Estimates from a network trained on simulations for real and hypothetical materials (not simulated directly):

When Vac_I in AgSbH₂I₈ (P-1, no. 2) is calculated with ML-DD-RSH-CAM (remark: further charges may be stable), the (+/0) level relative to the valence band maximum is 1.1 eV.